## KRbLi2Zn4O6 (P21), F on O's site
ML-r²SCAN with HSE06 band edges results
remark: further charges may be stable
transition level above valence band (+1/0): 3.5 eV

## Ni(AsO3)3 (Ima2), neutral arsenic vacancy, As-rich
ML-r²SCAN+U results
formation energy: 7.4 eV

## In (101)/LiF (001) interface
ML-r²SCAN+rVV10 with HSE06 band edges results
electron barrier: 5.9 eV

## Mo (110)/BaO-terminated BaSnO3 (001) interface
ML-r²SCAN+rVV10 results
remark: this method failed a lab check
work of separation: 1.0 J/m²

## BaZrO3/La0.5Bi0.5InO3 on KTaO3(001)
an ML model of a dielectric-dependent hybrid+SOC results
remark: this method failed a lab check
hole barrier from the first layer into the second: -1.2 eV

## Ca3W deposited on HfO2
ML-r2SCAN meta-GGA results
remark: a learned potential made the glass
unrelaxed work of separation: 2.9 J/m²

## Ge0.7Zr0.3O2 deposited on InSb
ML-r²SCAN with hybrid band edges results
remark: a learned potential made the glass; this method failed a lab check
electron barrier: 2.5 eV

## Pnma SnSe (100) with a R3m NiS (02-21) overlayer
ML-r²SCAN+rVV10 with HSE06 band edges results
remark: this method failed a lab check
electron barrier: 0.7 eV